{"compound": "crystalline AgIr/a-HfSiO4 gate stack, interfacial oxygen 4.5 nm⁻²", "method": "ML-DFT-r2SCAN", "remark": "a learned potential made the glass; this method failed a lab check", "effective work function [eV]": 5.82}
{"compound": "Mg3Au5", "space_group": "No. 123", "system": "neutral V_{Mg}, in the magnesium-rich limit", "method": "ML-DFT-r2SCAN", "defect formation energy [eV]": 1.73}
{"compound": "Hf4Mn3CuGePt3", "space_group": "No. 216", "method": "ML-DFT-r2SCAN", "shear modulus [GPa]": 54}
{"compound": "Mn2HfNi8", "space_group": "No. 12", "method": "ML-DFT-r2SCAN", "energy of formation [eV per atom]": -0.22}
{"compound": "EuGa", "space_group": "No. 221", "method": "ML-DFT-PBEsol", "resistivity at 300 K [μΩ cm]": 29.5}
{"compound": "BiSnAsO6", "space_group": "No. 149", "method": "ML-DFT-HSE06", "predicted band gap [eV]": 3.50}
{"compound": "Au(110)/NaBr(100) interface", "method": "ML-r2SCAN+rVV10 with HSE06 band edges", "remark": "this method failed a lab check", "electron barrier [eV]": 2.47}
{"compound": "a-Al0.44B0.34Y0.22O1.5", "method": "ML-r2SCAN+rVV10", "remark": "a learned potential made the glass", "formation energy [eV/atom]": -3.17}